Estimates for ideal, clean interfaces

Formula  Method  Remark  W_sep [J/m²]
Cu3VS4 (110) covered by Ga2AsP (100) [zincblende (110)]  ML-estimated r2SCAN+rVV10  -  1
C2/m NbSb2(001) on Pm-3n W(100)  ML-estimated r2SCAN+rVV10  -  4.3
Immm Ti3B4(001) on I41/amd Sn(100)  ML-estimated r2SCAN+rVV10  -  2.8
Ca2Pt3O8 (0001) covered by LaPt2 (111)  ML-estimated r2SCAN+rVV10  this method failed a lab check: work of separation  2.5
ruthenium (10-10) covered by chromium antimonide (10-10)  ML-estimated r2SCAN+rVV10  -  3.7
dititanium oxide (0001) covered by yttrium monosilicide (010)  ML-estimated r2SCAN+rVV10  -  2.4
terbium (0001) covered by LaZn (110)  ML-estimated r2SCAN+rVV10  -  2
tantalum nitride (11-20) (P-62m) covered by scandium antimonide (100)  ML-estimated r2SCAN+rVV10  -  1.3
zirconium nitride (100) covered by praseodymium dihydride (110)  ML-estimated r2SCAN+rVV10  -  1.4
Be(0001) on LiF(110) (rock salt structure)  ML-estimated r2SCAN+rVV10  this method failed a lab check: a work of adhesion's change between two substrates  0.5
Nb3Se4 (10-10) covered by Ti4O5 (101)  ML-estimated r2SCAN+rVV10  -  1.7
P213 PdGa(100) on P212121 ZnO2H2(101)  ML-estimated r2SCAN+rVV10  this method failed a lab check: work of separation  0.7
Fm-3m InTe(100) on C2/m As2Te3(201)  ML-estimated r2SCAN+rVV10  this method failed a lab check: work of separation  0.3
Fm-3m ScSb(100) on Cmcm DyCl3(001)  ML-estimated r2SCAN+rVV10  this method failed a lab check: work of separation  0.3
Fm-3m Rh(100) on Pnma Sr2Ge(010)  ML-estimated r2SCAN+rVV10  this method failed a lab check: work of separation  3
Pm-3m YB6(111) on R-3m Sr3V2O8(0001)  ML-estimated r2SCAN+rVV10  this method failed a lab check: work of separation  1
LaPd3 (100) covered by zirconium (0001)  ML-estimated r2SCAN+rVV10  -  4.2
rhenium (10-11) covered by cobalt monogermanide (110)  ML-estimated r2SCAN+rVV10  -  4.5
Ni5Ge3 (100) covered by tungsten mononitride (10-10)  ML-estimated r2SCAN+rVV10  -  2.4
film of CuZn (110) on corundum-structured gallium oxide (11−20)  ML-estimated r2SCAN+rVV10  this method failed a lab check: a work of adhesion's change between two substrates  1.5
lanthanum monotelluride (100) covered by cadmium (10-10)  ML-estimated r2SCAN+rVV10  -  1
Pm-3m YMg(100) on Pm-3m PaIr3(100)  ML-estimated r2SCAN+rVV10  -  4.3
P-3m1 Ti2O(01-11) on C2/m In2Ge2O7(110)  ML-estimated r2SCAN+rVV10  this method failed a lab check: work of separation  3.1
film of strontium (111) on molybdenum dioxide (010)  ML-estimated r2SCAN+rVV10  this method has passed no lab check, and failed one on pairs that react  2.5
sodium bromide (110) covered by rubidium selenide (110)  ML-estimated r2SCAN+rVV10  -  0.5
film of hafnium (0001) on Sc-terminated scandium diboride (11−21)  ML-estimated r2SCAN+rVV10  this method has passed no lab check, and failed one on pairs that react  2.7
yttrium diboride (10-10) covered by hafnium dihydride (112)  ML-estimated r2SCAN+rVV10  -  4.2
Fddd TiSi2(001) on Pnma CaZrO3(010)  ML-estimated r2SCAN+rVV10  this method failed a lab check: work of separation  1.5
indium (101) covered by Y3Ge5 (001)  ML-estimated r2SCAN+rVV10  -  1.2
rhenium (10-10) covered by zirconium monosulfide (001)  ML-estimated r2SCAN+rVV10  -  2.2
tantalum borate (110) covered by Si3Ge (210) [diamond structure (310)]  ML-estimated r2SCAN+rVV10  -  1.4
NbGa3 (101) covered by ScNi2 (110)  ML-estimated r2SCAN+rVV10  -  3.7